crystal & space group & case & method & remark & result \\
\hline
amorphous Ge–Si–Te–S (23 at.% Ge, 5 at.% Si, 62 at.% Te and 10 at.% S) & - & - & ML-r2SCAN with HSE06's shift & a learned potential made the glass; this method failed a lab check & predicted band gap energy by the Tauc method 0.66 eV \\
BaSc2S4 & Pnma & neutral missing Ba atom, Ba-rich & ML-DFT-r2SCAN & - & energy of formation 6.74 eV \\
Mg3BaTe4 & I-42m & - & ML-r2SCAN+rVV10 & - & effective mass (holes) 0.83 m_e \\
amorphous Si60Cr33Ba7 oxide & - & - & ML-r2SCAN with HSE06's shift & a learned potential made the glass; this method failed a lab check & predicted band gap energy by the Tauc method 4.17 eV \\
Cu3ScO6 & C2/c & - & ML-DFT-r2SCAN & - & static dielectric constant 20.3 \\
ZrO2 covered by YNi & - & - & ML-DFT-r2SCAN & a learned potential made the glass & rigid work of separation 3.70 J/m2 \\
HfSiO4 covered by largely disordered NbTl & - & - & ML-DFT-r2SCAN & a learned potential made the glass; this method failed a lab check & eWF 4.17 eV \\
amorphous Ti–Sb–Se (32 at.% Ti, 13 at.% Sb and 55 at.% Se) & - & - & ML-r2SCAN+rVV10 & a learned potential made the glass & mass density 4.81 g/cm³ \\
SiO2 covered by crystalline V3TiN4 & - & - & ML-DFT-r2SCAN & a learned potential made the glass; this method failed a lab check & eWF 3.85 eV \\
VCl2 homobilayer & - & - & ML-r2SCAN+rVV10 & this method failed a lab check & W_sep 0.203 J/m2 \\
Mg2NbN3 & Cc & - & ML-DFT-r2SCAN & without LO-TO splitting & highest optical phonon frequency at Γ 761 1/cm \\
Al24VB7N32 & P1 & - & ML-DFT-r2SCAN & - & high-frequency dielectric constant ε_∞ 4.50 \\